Estimated by a model fitted to DFT

{"compound": "Fddd BaAu2P4(001) on P-62m CaP(10-10)", "method": "ML-estimated r2SCAN+rVV10", "work of separation [J/m2]": 1.67}
{"compound": "Pnma chrome carbide (001)/Pm-3m Ni3Ge(100)", "method": "ML-estimated r2SCAN+rVV10", "work of separation [J/m2]": 5.42}
{"compound": "Fm-3m yttrium dodecaboride (111)/P63/mmc tungsten diboride (0001)", "method": "ML-estimated r2SCAN+rVV10", "work of separation [J/m2]": 8.62}
{"compound": "Pm-3m SmRh(110)/P-6m2 LiPd(10-10)", "method": "ML-estimated r2SCAN+rVV10", "work of separation [J/m2]": 3.02}
{"compound": "platinum(001)/scheelite-type barium tungstate (101)", "method": "ML-estimated r2SCAN+rVV10", "remark": "this method failed a lab check: a work of adhesion's change between two substrates", "work of separation [J/m2]": 0.71}
{"compound": "P-3m1 SrZn2P2(0001) on R-3m RbSmS2(0001)", "method": "ML-estimated r2SCAN+rVV10", "work of separation [J/m2]": 0.26}
{"compound": "R-3c LaAlO3(11-20) on F-43m GaP(110)", "method": "ML-estimated r2SCAN+rVV10", "work of separation [J/m2]": 1.83}
{"compound": "P4/nmm HfSiS(001) on P4mm BaTiO3(100)", "method": "ML-estimated r2SCAN+rVV10", "remark": "this method failed a lab check: work of separation", "work of separation [J/m2]": 0.54}
{"compound": "P-3m1 titanium diselenide (0001)/Fd-3m LaRu2(111)", "method": "ML-estimated r2SCAN+rVV10", "work of separation [J/m2]": 1.89}
{"compound": "Pnma Ba3GeO(010) on Pmc21 AlGaN2(100) [wurtzite (11-20)]", "method": "ML-estimated r2SCAN+rVV10", "work of separation [J/m2]": 1.26}
{"compound": "Pm-3n Mo3Ge(100)/P3121 germanium dioxide (10-11)", "method": "ML-estimated r2SCAN+rVV10", "remark": "this method failed a lab check: work of separation", "work of separation [J/m2]": 2.67}
{"compound": "Pm-3m NdCd(111) on P-31m Ta2N(11-2-1)", "method": "ML-estimated r2SCAN+rVV10", "work of separation [J/m2]": 2.77}
{"compound": "Pmn21 Cu2MgSiS4(010)/P42/mnm germanium dioxide (110)", "method": "ML-estimated r2SCAN+rVV10", "work of separation [J/m2]": 0.69}
{"compound": "P63/mmc terbium(0001)/6H silicon carbide (10-10)", "method": "ML-estimated r2SCAN+rVV10", "remark": "this method failed a lab check: work of separation", "work of separation [J/m2]": 4.6}
{"compound": "P-3m1 magnesium iodide (01-11)/P4/nmm AgLaOS(102)", "method": "ML-estimated r2SCAN+rVV10", "work of separation [J/m2]": 0.69}
{"compound": "Im-3m tungsten(110)/P21/c Pt5Se4(001)", "method": "ML-estimated r2SCAN+rVV10", "work of separation [J/m2]": 2.76}